Estimates from a network trained on simulations for possibly hypothetical materials:

[ML-r2SCAN+rVV10 with HSE06 band edges] hexagonal NbN(10-10)/AlSb(100) Schottky contact (remark: this method failed a lab check): Schottky barrier to the conduction band = 1.24 eV
[ML-r2SCAN meta-GGA] crystalline IrRu on HfO2, with 4.5 interfacial O atoms per nm² (remark: a learned potential made the glass): unrelaxed W_sep = 1.73 J/m²
[ML-r2SCAN+rVV10 with HSE06 band edges] RbI(100)/Sr4As2O(001) junction: ΔEv (RbI relative to Sr4As2O) = -2.45 eV
[ML-r2SCAN meta-GGA] ErHfCr7N3 (P6_3/mmc) (remark: without LO-TO splitting): ω_max(Γ) = 677 cm-1
[ML-r2SCAN with HSE06 band edges] H-terminated diamond(100) covered by AuGa2 (remark: this method failed a lab check): Schottky barrier to the conduction band = 4.91 eV
[ML-r2SCAN meta-GGA] HgCd2Sb2 (P-3m1): incompressibility = 40.5 GPa
[ML-r2SCAN meta-GGA] Ca5MgCdFePb3 (P63/mcm), neutral Pb vacancy, Pb-rich: defect formation energy = 2.01 eV
[ML-r2SCAN+rVV10] C16H15FN2Ge (C2/c): hole effective mass mh* = 8.7 mₑ
[ML-r2SCAN with HSE06 band edges] 6H-SiC(0001) covered by BeCu (remark: this method failed a lab check): Schottky barrier to the conduction band = 1.10 eV
[ML-r2SCAN meta-GGA] barium yttrium oxide (Fd-3m), (Ba_O + O_Ba) defect complex, charge: 0: defect formation energy E_form of a closely spaced antisite pair = 8.05 eV
[ML-r2SCAN meta-GGA] Y3Sc5O12 (Ia-3d), (110) facet: ionization energy = 5.42 eV
[ML-r2SCAN meta-GGA] Li4Y2NbGaN6 (Imm2): ε∞ (r2SCAN) = 6.35